Surrogate-model predictions for known or invented materials:

Q: What does ML-r2SCANh give for Ga16Zn15AgTe16S16 in P1?
A: The heat of formation is -0.66 eV atom⁻¹.

Task: estimate the ML-r2SCAN meta-GGA result for Sn10Mg10Ca2SrBa in P-6m2.
Answer: heat of formation -0.42 eV atom⁻¹

Q: What does ML-r2SCAN meta-GGA give for Ni4Sc2Hf5GeP5 in P4/mmm?
A: The estimated band gap Eg is 0.00 eV.

Q: What does ML-r2SCAN meta-GGA give for Mg10LaBa in Pmmm?
A: The bulk resistivity at room temperature is 33.0 μΩ cm.

Task: estimate the ML-r2SCAN+rVV10 with HSE06 band edges result for a germanium dopant on an arsenic site (GeAs) in Cd3SiAs2S2 in P-4m2 (remark: further charges may be stable).
Answer: (+1/0) thermodynamic transition level above the valence band edge 0.10 eV

Task: estimate the ML-HSE06 + SOC result for In0.6875Ga0.3125P/In0.5Al0.5P on GaAs(110) (remark: this method failed a lab check).
Answer: hole barrier from In0.6875Ga0.3125P into In0.5Al0.5P 0.37 eV

Task: estimate the ML-r2SCAN+U and HSE06 result for Cu2CrBa3O9 in C2/m.
Answer: static dielectric constant ε0 25.6

Task: estimate the ML-HSE06 hybrid DFT result for a calcium dopant on a strontium site (CaSr) in MoSr3O6 in R-3 (remark: further charges may be stable).
Answer: (+1/0) thermodynamic transition level above the valence band edge 1.03 eV

Q: What does ML-r2SCAN meta-GGA give for SnB12Cl12 in Cm?
A: The heat of formation is -0.76 eV atom⁻¹.

Task: estimate the ML-r2SCAN meta-GGA result for a (110) slab of CoGe3 in Im-3.
Answer: E_vac − EF 4.56 eV

Task: estimate the ML-r2SCAN meta-GGA result for the TaNi2/InGaAs2(110) contact.
Answer: interfacial energy γ 0.98 J/m²

Task: estimate the ML-r2SCAN meta-GGA result for Co5Mn9Ge6B12 in Pmm2.
Answer: heat of formation -0.20 eV atom⁻¹